ML estimates for possibly hypothetical materials

[ML-r2SCAN meta-GGA] Bi9Ru2O12 (R-3): size of the spin polarisation at Fermi level = 49 %